However they are worded, all statements below give machine-learned estimates of the named method's results, not calculations or measurements. Some random noise has been added.

If you need the total neutral-cluster binding energy for a monovacancy with one Sn and three Se substituted in its first shell in diamond cubic Si (Fd-3m, cubic), estimated HSE gives 8.1 eV.
For a system consisting of a Se–Cl defect pair (Se_{C}–Cl_{C}) in 4H-SiC (No. 186), the estimated HSE pair binding energy for neutral pair from neutral constituents (> 0 is attractive) is about 0.2 eV.
Modelling the Sb(0001)/Mo-terminated SrMoO₃(001) (cubic perovskite type) boundary decorated with a sheet density of 1.0e15 carbon atoms per cm² (remark: not checked against measurements) with estimated r²SCAN, one finds that the interfacial work of separation is 1.1 J m⁻².
In this work, the neutral-pair binding energy (positive when the pair is more stable than its separate neutral parts) for a single sulfur adatom paired with one aluminum atom adsorbed on the sheet at nearest-neighbour distance in monolayer WS₂ at the estimated HSE level is 2.66 eV.
Here the binding energy (positive if they attract) (between neutral defects) for F on O's site next to interstitial Co in rutile SnO2 (P42/mnm) is given by estimated HSE as about -0.5 eV.
In estimated r²SCAN, the dopant segregation energy associated with niobium at an interstitial site at the interface that Si(100) forms with TaAl₃ (remark: an idealized interface) is -2.4 eV.
The estimated r²SCAN number for the segregation energy (energy change on moving the dopant from inside the semiconductor to its most stable interface site) of an interface between WC and Si(100) containing interstitial zinc (remark: an idealized interface) is about -1.26 eV.
With the estimated r2SCAN+rVV10 functional, the work of separation (relaxed, with the impurity staying on whichever surface gives the lower energy) for Na(110) deposited over 1.2e15 hydrogen atoms per square centimetre on N-terminated TaN(112̄1) (ε-TaN structure) (remark: this method has passed no lab check, and failed one on pairs that react) works out to about 1.25 J m⁻².
At the estimated r²SCAN level, the work of separation after relaxation for TiN(001) in contact with VB(111) (CrB type) across an interface containing an amount of nitrogen equivalent to 0.17 ML (remark: not checked against measurements) is about 0.63 J m⁻².
For chromium at an interstitial site attached to the vacancy-centred AlV cluster in silicon, the estimated HSE attachment energy (one extra neutral interstitial joining a neutral cluster, positive if bound) is about 2.4 eV.
Estimated r²SCAN predicts the film-substrate work of separation (including relaxation, with the impurity remaining on the surface where it is more stable) for Ag(111) on Sr-terminated SrHfO₃(010) (orthorhombic perovskite type) with fluorine at 12.0 atoms per nm² where the two meet (remark: not checked against measurements) to be 1.21 J m⁻².
The estimated HSE data give the binding energy of the complex for neutral defects (isolated defects minus complex) for As on Ge's site next to Li on Ge's site in zinc-blende SiGe (F-43m, an ordered alloy) as 1.3 eV.
As for a substitutional chlorine atom complexed with interstitial vanadium in diamond-cubic germanium (Fd-3m), the pair binding energy for neutral pair from neutral constituents (positive = bound) with estimated HSE comes out at 2.5 eV.
The segregation energy (energy change on moving the dopant from inside the semiconductor to its most stable interface site) for tantalum at an interstitial site at the interface of TaB₂ on Si(100) (remark: an idealized interface), according to estimated r²SCAN, is -2.69 eV.
Within the estimated r²SCAN approximation, the interface segregation energy (lowest-energy interface site minus semiconductor bulk site) for the lithium interstitial at the interface that Ge(110) forms with TiSi (FeB type) (remark: an idealized interface) takes the value -0.52 eV.
Estimated HSE | Pt on Zn's site next to Te on Se's site in zinc-blende ZnSe (F-43m) | association energy for neutral pair from neutral constituents (> 0 is attractive) | about 0.8 eV
